ML estimates for known or invented materials

rhombohedral ZnSbF6 [R-3] by ML-r2SCAN meta-GGA → longitudinal sound speed 3.16 km/s
NaAg4S4 [P-3m1] by ML-r2SCAN meta-GGA → longitudinal sound speed 3.59 km/s